Machine-learning estimates, not calculations

Within surrogate r²SCAN+rVV10, the cubic LaMg$_{3}$(111)/orthorhombic VB(001) interface is found to have a work of separation of 2.75 J/m².

Within surrogate r²SCAN+rVV10, Os(0001) on top of AlF$_{3}$(11−20) (remark: this method failed a lab check: a work of adhesion's change between two substrates) is found to have a work of separation of 0.36 J/m².

the rhombohedral PdCoO$_{2}$(01-12)/hexagonal Mg(10-11) interface was studied in surrogate r²SCAN+rVV10, where its work of separation equals 2.75 J/m².

Ce(111) on NiSi(011) (MnP structure) was studied in surrogate r²SCAN+rVV10 (remark: this method has passed no lab check, and failed one on pairs that react), where its work of separation equals 3.34 J/m².

Within surrogate r²SCAN+rVV10, the cubic SmRh(110)/cubic CeO$_{2}$(110) interface (remark: this method failed a lab check: work of separation) is found to have a work of separation of 2.24 J/m².

C2/m Ni3Sn4(001) on P-3m1 CaZn2As2(10-11) was studied in surrogate r²SCAN+rVV10 (remark: this method failed a lab check: work of separation), where its work of separation equals 0.91 J/m².

Pt$_{3}$Sn(111) on top of LiCl(110) was studied in surrogate r²SCAN+rVV10 (remark: this method failed a lab check: a work of adhesion's change between two substrates), where its work of separation equals 0.47 J/m².

Within surrogate r²SCAN+rVV10, the tetragonal NbGa$_{3}$(001)/orthorhombic Ca$_{2}$Ge(001) interface (remark: this method failed a lab check: work of separation) is found to have a work of separation of 1.49 J/m².